Crystal; Space group; System; Theory; Remark; Result
Co3NiSn8; Pm-3m; neutral tin vacancy (VSn), Sn-rich regime; ML-DFT-r2SCAN; -; energy of formation 1.30 eV
a-Pd0.9Zr0.1O2/MoS2 monolayer interface; -; -; ML-r2SCAN with hybrid band edges; "a learned potential made the glass; this method failed a lab check"; conduction band offset (insulator minus the semiconductor) 0.08 eV
amorphous Si42Sb15S27Te16; -; -; an ML model of a learned potential; -; specific mass 3.48 g cm⁻³
Zn10HgRh; P-1; -; ML-DFT-r2SCAN; -; elastic shear modulus 34.9 GPa
amorphous Ge53Bi47 oxide; -; -; ML-DFT-r2SCAN; a learned potential made the glass; static dielectric constant 15.9
MgPd6Cu5; Cmmm; (201)-oriented surface; ML-DFT-r2SCAN; -; surface formation energy 1.60 J/m²
K2USn2S6; C2/m; -; ML-r2SCAN+rVV10; -; m_e* 16.0 m_0
Ca8Rh2Sn; C2/m; -; ML-DFT-r2SCAN; -; elastic shear modulus 14.4 GPa